A fitted model's guesses for known or invented materials (not simulated directly).

Calculations on BaO₆PtTe (P-3m1) with ML-r2SCAN yield a bulk modulus of 102 GPa.
With ML-r2SCAN+rVV10, we obtain for CuO₅SeTi (P-1) a bulk modulus of 69 GPa.
Calculations on Au₂PtZn₃ (P4/mmm) with ML-r2SCAN yield a bulk modulus of 154 GPa.
With ML-r2SCAN+U, we obtain for Mg₆MnNiO₈ (P4/mmm) a bulk modulus of 170 GPa.
Calculations on O₆SrZr₂ (Cmcm) with ML-r2SCAN yield a bulk modulus of 127 GPa.
With ML-r2SCAN, we obtain for Cd₃Cl₈Li₂ (C2/m) a bulk modulus of 24.7 GPa.
Calculations on Ge3O2(TeO3)2 (C2/c) with ML-r2SCAN+U+rVV10 yield a bulk modulus of 33.2 GPa.
Calculations on Zr3Ta3Si4 (Immm) with ML-r2SCAN yield a bulk modulus of 179 GPa.
Calculations on Cu6CrO8I (Fm-3m) with ML-r2SCAN+U yield a bulk modulus of 156 GPa.
Calculations on S₂Se₆Ti₃TlV₃ (P-6) with ML-r2SCAN yield a bulk modulus of 60 GPa.
Calculations on FHg₂Ni₈O₃₁Sr₂V₈ (P1) with ML-r2SCAN+U yield a bulk modulus of 102 GPa.
Calculations on B₂Mg₂Se₅ (P-3m1) with ML-r2SCAN+rVV10 yield a bulk modulus of 39.3 GPa.
Calculations on AuRh₃Sc₄ (P4/mmm) with ML-r2SCAN yield a bulk modulus of 140 GPa.
Calculations on C4H5DyN2O7S (P21/c) with ML-r2SCAN+rVV10 yield a bulk modulus of 43.2 GPa.
With ML-r2SCAN, we obtain for MgO₁₂Te₃Zn₂ (P4/m) a bulk modulus of 96 GPa.
With ML-r2SCAN, we obtain for H₂O₁₂Se₃Th (C2) a bulk modulus of 38.5 GPa.
Calculations on Ba₃Ga₃Sr (P6₃/mmc) with ML-r2SCAN yield a bulk modulus of 22.5 GPa.
With ML-r2SCAN+U, we obtain for Ca₇Cu₁₆O₂₄Sn (Pmm2) a bulk modulus of 114 GPa.
Calculations on BaBiCs (P-62m) with ML-r2SCAN+rVV10 yield a bulk modulus of 17.5 GPa.
With ML-r2SCAN, we obtain for Ge₄Pd₂Zr₃ (P4₂/mcm) a bulk modulus of 144 GPa.
Calculations on Mn4NiTi2N7 (I4mm) with ML-r2SCAN yield a bulk modulus of 215 GPa.
With ML-r2SCAN, we obtain for CoIn₂Ni₆ (P4/mmm) a bulk modulus of 170 GPa.
With ML-r2SCAN+U, we obtain for CaF₆Mn₂ (I4/mmm) a bulk modulus of 93 GPa.
With ML-r2SCAN+rVV10, we obtain for Bi₂Cd₂Hg₂S₆Se (P-1) a bulk modulus of 39.1 GPa.